# Approximate values from a learned model for materials that may not exist (not simulated directly)

We ran ML-r2SCAN+rVV10 shifted to the HSE06 gap on Cs₃GePtS₇ (space group P-1) and found that its 589 nm refractive index is 2.3.
We ran ML-r2SCAN meta-GGA on NiCoZn₃ (space group C2/m) and found that its mean-field transition temperature T_MF is 518 K.
We ran ML-r2SCAN meta-GGA on YBaON (space group Pca2₁) and found that its ionic permittivity is 11.
We ran ML-r2SCAN meta-GGA on In₂Sr₅P₆ (space group R3) (for T = 300 K) and found that its polycrystalline lattice thermal conductivity (100 nm grain size) is 1.4 W m⁻¹ K⁻¹.
When KBaN₂H₃ (space group P2₁/m) is calculated with ML-r2SCAN meta-GGA, the vibrational free energy F_vib at T = 298 K is 105 meV per atom.
We ran ML-r2SCAN meta-GGA on Ca₅La (space group Cm) and found that its C44 is 10 GPa.
We ran ML-r2SCAN shifted to the HSE06 gap on AlSrNaF₆ (space group Pna2₁) and found that its estimated E_onset − E_g is 0.29 eV.
When Cd2UO5 (space group P21/c) is calculated with ML-r2SCAN shifted to the HSE06 gap, the α at 589 nm (direct transitions only) is 0 per μm.
When Bi₂GdO₄F (space group P4/mmm) is calculated with ML-r2SCAN and HSE06, the highest polar LO phonon frequency is 559 cm-1.
We ran ML-r2SCAN meta-GGA on Pd₄LaGe₄ (space group I4/m) and found that its imaginary permittivity ε″ at 633 nm is 25.
When ZnCaBaN (space group F-43m) is calculated with ML-r2SCAN meta-GGA, the reflectivity for light of wavelength 650 nm is 31 %.
We ran ML-r2SCAN + SOC on C₈H₁₈Cl₄N₂O₄Pd (space group P2₁/c) and found that its valence-band linear Rashba/Dresselhaus spin-splitting coefficient is 0.000 eV Å.
When FeH₂₆C₃₈N₁₂ (space group C2/c) is calculated with ML-HSE06 hybrid DFT, the estimated direct band gap is 2.4 eV.
When a germanium vacancy in wurtzite-stannite CdLi₂GeS₄ (optimal growth conditions for forming the defect) is calculated with ML-r2SCAN with HSE06 band edges (remark: further charges may be stable), the ΔE_f(q = +2) with the Fermi energy at the VBM is -0.2 eV.
When ZrSc₃Ge₄Pd₂ (space group Pmmm) is calculated with ML-r2SCAN meta-GGA, the bare intraband plasma frequency ħω_p is 2.6 eV.
When Sn₂Ag₆Sr (space group P4/mmm) is calculated with ML-r2SCAN meta-GGA, the ρλ along the most favorable axis is 16 ×10⁻¹⁶ Ω m².
We ran ML-HSE06 hybrid DFT on Mg₂CuBS₄ (space group P2/m) and found that its estimated SOC-corrected band gap is 2.4 eV.
When AlAuPb₂ (space group P4/mmm) is calculated with ML-r2SCAN meta-GGA, the total solar absorptance of an opaque surface is 24 %.
We ran ML-r2SCAN meta-GGA on Ga₄Ti₉Ca₃O₅ (space group Cmcm) and found that its energy of the lowest plasmon mode is 14 eV.
When AlCuNiSc (space group F-43m) is calculated with ML-r2SCAN meta-GGA, the universal elastic anisotropy index is 0.22.
When SnGa₃Mg₉La₅ (space group I-4) is calculated with ML-r2SCAN meta-GGA, the heat of formation with spin-orbit effects included is -0.4 eV per atom.
When Ca₄BaTe₅ (space group I4/mmm) is calculated with ML-r2SCAN+rVV10 and r2SCAN, the wavenumber of the most intense infrared band is 143 cm-1.
When ThCr2 (space group P63/mmc) is calculated with ML-r2SCAN meta-GGA, the vibrational free energy F_vib at T = 50 K is 23 meV per atom.
We ran ML-r2SCAN+rVV10 on C14H16N2S (space group P-1) and found that its heat of formation with spin-orbit effects included is -0.1 eV per atom.